Output of a DFT surrogate for possibly hypothetical materials (not simulated directly).

ML-r²SCAN predicts that melt-quenched amorphous Ge35As18Se47 (remark: a learned potential made the glass) has a static relative permittivity of 14.
ML-r²SCAN predicts that CaAlNpO6 in P-31c has a m_h of 4 m_e.
ML-r2SCAN+rVV10 gives TiAu3Sb5 in P63/mmc a formation energy per atom of -0.1 eV/atom.
ML-r2SCAN+rVV10 predicts that a (001)-oriented RbKSe surface in P4/nmm has a valence band maximum below the vacuum level of 3.1 eV.
ML-r²SCAN predicts that a (210)-oriented silver bromide surface in Fm-3m (from the bulk band edges) has a valence band maximum below the vacuum level of 5.9 eV.
ML-r2SCAN+rVV10 with HSE06 band edges predicts that single-layer palladium diselenide contacted by iridium(100) (remark: this method failed a lab check) has an electron barrier height of 1.0 eV.
ML-r2SCAN+rVV10 predicts that melt-quenched amorphous 32.3Ta2O5-29P2O5-38.7SiO2 (mol%) (remark: a learned potential made the glass) has a mass density (ρ) of 4.5 g cm⁻³.
ML-r²SCAN gives PrZrO2N in P21/c an effective mass of electrons of 0.8 m_e.
ML-r2SCAN+rVV10 with HSE06 band edges gives cesium peroxide (010) with a thorium disulfide (001) overlayer a ΔE_v (ThS2 relative to CsO) of -0.3 eV.
ML-r²SCAN gives MoIr on InAs(001) an interfacial energy of 1.3 J m-2.
ML-RPBE predicts that a (112)-oriented NiPd2Al6 surface in P4bm has a RPBE-calculated carbon adsorption energy ΔE_C* of 2.9 eV.
ML-r²SCAN gives melt-quenched amorphous As18Si13Sb4Se65 (remark: a learned potential made the glass) a static relative permittivity of 9.
ML-HSE06 + SOC predicts that an Al0.5625In0.4375As/aluminum antimonide heterostructure, (001) orientation, at the in-plane lattice constant of GaSb (remark: this method failed a lab check) has a ΔE_v (In0.4375Al0.5625As relative to AlSb) of -0.3 eV.
ML-r2SCAN+rVV10 with HSE06 band edges gives Ba4As2O(101) with a silicon triboride (110) overlayer a ΔE_v (SiB3 relative to Ba4As2O) of -0.3 eV.
ML-r²SCAN predicts that a (110)-oriented YPd5Si surface in P4/mmm has a DFT-r2SCAN adsorption energy of atomic chlorine of -2.1 eV.
ML-GGA-PBEsol gives a (113)-oriented V4CdTeCN surface in P4/mmm a surface energy of 1.3 J m-2.
ML-r²SCAN gives NbCr2 on c-BN(001) an interfacial energy of 3.6 J m-2.
ML-r2SCAN+rVV10 gives melt-quenched amorphous Al49Se51 (remark: a learned potential made the glass) an E of 44 GPa.
ML-r2SCAN+rVV10 predicts that melt-quenched amorphous 81.7SiO2-13Sc2O3-5.3Y2O3 (mol%) (remark: a learned potential made the glass) has an E of 76 GPa.
ML-r2SCAN+rVV10 with HSE06 band edges predicts that single-layer titanium trisulfide contacted by niobium disulfide (remark: this method failed a lab check) has an electron barrier height of 1.0 eV.
ML-r²SCAN predicts that TiMo2 in I4/mmm has an unscreened plasma frequency of 6.1 eV.
ML-HSE06 + SOC gives In0.625Al0.375As/InP on In0.375Al0.625As(001) (remark: this method failed a lab check) a ΔE_v (In0.625Al0.375As relative to InP) of 0.3 eV.
ML-r²SCAN predicts that Ti10In3Sb3 in P-62m has a bulk modulus B_0 of 112 GPa.
ML-r²SCAN gives PdBe2 in Fddd an intrinsic resistivity at 300 K of 14 μΩ·cm.